{"compound": "Sc₂Se₃", "space_group": "Fddd", "system": "zinc incorporated on the scandium sublattice (Zn_Sc)", "method": "an ML model of the study of a defect (r2SCAN, against HSE06's band edges)", "remark": "further charges may be stable", "defect formation energy (DFE) with EF at the center of the band gap, under defect-favoring growth conditions [eV]": 0.87}
{"compound": "Ba3YIrO6", "space_group": "R-3c", "system": "(01-12) surface", "method": "ML-r²SCAN", "E_vac − E_VBM [eV]": 2.16}
{"compound": "a-Si₀.₆₂Y₀.₂La₀.₁₈O₁.₃₆₂N₀.₂₉₉", "method": "ML-HSE06", "remark": "a learned potential made the glass", "predicted Eg including tail states [eV]": 4.73}
{"compound": "La8RuIn2", "space_group": "C2/m", "system": "(11-3) surface", "method": "ML-r²SCAN", "work function φ [eV]": 3.02}
{"compound": "ε-TaN-structured TaN (112̄0) with a Pt₃Sn (111) overlayer", "method": "ML-r2SCAN+rVV10", "remark": "this method failed a lab check", "work of separation (WoS) [J/m^2]": 1.94}
{"compound": "Cu₂PdPbBr₂Cl₆", "space_group": "P1", "method": "ML-r2SCAN+U+rVV10", "average electron effective mass [m₀]": 7.3}
{"compound": "Ti₃Tc₂Au", "space_group": "P3̄m1", "method": "ML-r²SCAN", "electrical resistivity at 300 K [μΩ·cm]": 17.0}
{"compound": "TiSn(MoO₄)₂", "space_group": "P3̄", "method": "ML-HSE06", "predicted band-gap energy [eV]": 1.71}
{"compound": "C18H20N4NiO6", "space_group": "P-1", "system": "interstitial H, in the growth that favours it most", "method": "ML-r2SCAN with HSE06 band edges", "remark": "further charges may be stable", "formation energy for EF in the middle of the band gap [eV]": 1.34}
{"compound": "(112̄0)-oriented K₆PbO₄ surface", "space_group": "P6₃mc", "method": "ML-r2SCAN+rVV10", "specific surface energy [J/m^2]": 0.38}
{"compound": "amorphous 56.2B₂O₃–26.6TiO₂–17.2PbO (mol%)", "method": "ML-r²SCAN", "remark": "a learned potential made the glass", "DC dielectric constant": 8.0}
{"compound": "amorphous Si76Nb21La3 oxide", "method": "ML-r2SCAN+rVV10", "remark": "a learned potential made the glass", "mass per unit volume [g/cc]": 2.77}